# Estimates from a network trained on simulations for possibly hypothetical materials (not calculations)

Crystal & Symmetry & Functional & ρλ figure of merit along the worst transport axis [×10⁻¹⁶ Ω m²] \\
\hline
Mg3Zn21Ga6Ni2 & I4/mmm & ML-DFT (r2SCAN) & 20 \\
monoclinic Ca11SmHf & C2/m, monoclinic & ML-DFT (r2SCAN) & 47 \\
monoclinic Co2La4Ca & C2/m, monoclinic & ML-DFT (r2SCAN) & 39 \\
Co4AlSi5 & P3m1 & ML-DFT (r2SCAN) & 44 \\
orthorhombic BiInTi & Fddd, orthorhombic & ML-DFT (r2SCAN) & 34 \\
trigonal Np3C2Te & P-3m1, trigonal & ML-DFT (r2SCAN) & 140 \\
hexagonal TaMn3SiW & P-62m, hexagonal & ML-DFT (r2SCAN) & 36 \\
HfScZn2Pd6Au6 & P4/mmm & ML-DFT (r2SCAN) & 26 \\
tetragonal Cu2Ga2Zn9Ca & I4mm, tetragonal & ML-DFT (r2SCAN) & 16 \\
monoclinic PtPdCoZnMg3 & P2_1/m, monoclinic & ML-DFT (r2SCAN) & 24 \\
tetragonal In4Rb2Sc & P4/mmm, tetragonal & ML-DFT (r2SCAN) & 119 \\
monoclinic IrFeYLi3 & P2/c, monoclinic & ML-DFT (r2SCAN) & 59 \\
Sr2Si2In3 & C2/m & ML-DFT (r2SCAN) & 35 \\
tetragonal MnZn2PtBa & I4_1md, tetragonal & ML-DFT (r2SCAN) & 31 \\
tetragonal RuLaSi & P4/nmm, tetragonal & ML-DFT (r2SCAN) & 18 \\
tetragonal In3Ca8Si16 & I4/mmm, tetragonal & ML-DFT (r2SCAN) & 56 \\
monoclinic Pt3Mo2Ni4 & C2/m, monoclinic & ML-DFT (r2SCAN) & 20 \\
tetragonal Be15AuGe16P32 & P-4, tetragonal & ML-DFT (r2SCAN) & 153 \\
orthorhombic Sn9GaLi2SrS19 & Amm2, orthorhombic & ML-r²SCAN+rVV10 & 283 \\
La3Pd4Ag2 & C2/m & ML-DFT (r2SCAN) & 30 \\
orthorhombic La3Y3P12Ir16 & Fmmm, orthorhombic & ML-DFT (r2SCAN) & 54 \\
rhombohedral Sn6Ni5Ir4 & R3m, rhombohedral & ML-DFT (r2SCAN) & 26 \\
tetragonal Cu3RuTi8 & P4/mmm, tetragonal & ML-DFT (r2SCAN) & 41 \\
orthorhombic HfSc4La & Amm2, orthorhombic & ML-DFT (r2SCAN) & 36 \\
orthorhombic Y10In6Si3Ni6O9 & Cmcm, orthorhombic & ML-DFT (r2SCAN) & 286 \\
tetragonal Ga2OsRuZn & P4/nmm, tetragonal & ML-DFT (r2SCAN) & 40 \\
tetragonal Ta12C3Se4N & P4_2/nmc, tetragonal & ML-DFT (r2SCAN) & 78 \\
tetragonal Ni4P & I-42m, tetragonal & ML-DFT (r2SCAN) & 17 \\
trigonal Hf19C12Te5 & P3m1, trigonal & ML-DFT (r2SCAN) & 109 \\
tetragonal CuNi2Si & P4/mmm, tetragonal & ML-DFT (r2SCAN) & 11 \\
CaLaCo4Zr4 & P-4m2 & ML-DFT (r2SCAN) & 47 \\
monoclinic SnGaAl & C2/m, monoclinic & ML-DFT (r2SCAN) & 11 \\